Formula  Symmetry  Method  Remark  Result
a-As$_{40}$Ge$_{7}$Si$_{5}$Te$_{48}$  -  ML-r2SCAN+D3  a learned potential made the glass  E$_{form}$ 0.10 eV/atom
Y$_{4}$PdTeSe$_{2}$  P2/m, #10  ML-HSE06+D3  -  predicted electronic band gap 0.00 eV
CoB(210) (Pnma) on top of HgF$_{2}$(111) (Fm$\bar{3}$m), fit 2  -  ML-r2SCAN+rVV10 with HSE06 band edges  this method failed a lab check  Schottky barrier height for electrons -0.09 eV
TiZr$_{2}$N(010) slab  Cmc2$_{1}$, #36  ML-RPBE  -  H adsorption energy (RPBE) -0.98 eV
LaPt$_{2}$(110) (Fd$\bar{3}$m) on top of Nd$_{2}$O$_{3}$(0001) (P$\bar{3}$m1)  -  ML-r2SCAN+rVV10 with HSE06 band edges  this method failed a lab check; 4f levels left out  Schottky barrier height for electrons 1.82 eV
Ag$_{2}$NiGeS$_{4}$  I$\bar{4}$m2, #119  ML-r2SCANh  -  static ε$_{r}$ 9.8
SrMg$_{30}$ZnO$_{32}$  P4/mmm, #123  ML-HSE06  -  predicted electronic band gap 5.81 eV
Mn in the Ta matrix (T = 900 K)  -  ML-r2SCAN  -  free energy of grain boundary segregation -0.69 eV